| Compound | Symmetry | Functional | Hole mass parallel to the c-axis [mₑ] |
|---|---|---|---|
| SiSr(SO4)3 | Pnnn | ML-DFT-r2SCAN | 10.2 |